Surrogate-model predictions

We ran ML-predicted HSE06 on Cd on Hf's site next to Ti on Hf's site in monoclinic HfO2 (P21/c) and found that its complex binding energy for Fermi level at the host's own trapped hole's level (> 0 is attractive) is 0.11 eV.